Estimated by a model fitted to DFT

- Ti3AlN(100) (Pm-3m)/NaI(100) (Fm-3m): ML-predicted r²SCAN+rVV10 (remark: this method failed a lab check: work of separation) ideal work of separation 0.41 J/m^2
- TaN(10-10) (P-6m2)/BaZrO3(100) (Pm-3m): ML-predicted r²SCAN+rVV10 (remark: this method failed a lab check: work of separation) ideal work of separation 1.7 J/m^2
- Fe(110) (Im-3m)/BaNiF6(11-20) (R-3m): ML-predicted r²SCAN+rVV10 (remark: this method failed a lab check: work of separation) ideal work of separation 2.37 J/m^2
- Cmcm ScGe(111) on P63/mmc NiSb(10-10): ML-predicted r²SCAN+rVV10 ideal work of separation 1.22 J/m^2
- Pt5Se4(001) (P2_1/c)/Ta(110) (Im-3m): ML-predicted r²SCAN+rVV10 ideal work of separation 3.54 J/m^2
- IrSi(010) (Pnma)/Ba4Ta2O9(0001) (P6_3/m): ML-predicted r²SCAN+rVV10 (remark: this method failed a lab check: work of separation) ideal work of separation 0.61 J/m^2
- HfO2(001) (P4_2/nmc)/Cs2TeBr6(100) (Fm-3m): ML-predicted r²SCAN+rVV10 ideal work of separation 0.22 J/m^2
- Pt2Ge(10-10) (P-62m)/Sr2SnS4(100) (Ama2): ML-predicted r²SCAN+rVV10 (remark: this method failed a lab check: work of separation) ideal work of separation 0.82 J/m^2
- HfMo2(111) (Fd-3m)/Mg(0001) (P6_3/mmc): ML-predicted r²SCAN+rVV10 ideal work of separation 3.38 J/m^2
- Pt3Sn(111) on CaMoO4(112) (scheelite structure): ML-predicted r²SCAN+rVV10 (remark: this method failed a lab check: a work of adhesion's change between two substrates) ideal work of separation 0.66 J/m^2
- BaCu4S3(011) (Cmcm)/KYS2(10-14) (R-3m): ML-predicted r²SCAN+rVV10 ideal work of separation 0.85 J/m^2
- DyH2(111) (Fm-3m)/NbPd3(101) (I4/mmm): ML-predicted r²SCAN+rVV10 ideal work of separation 2.8 J/m^2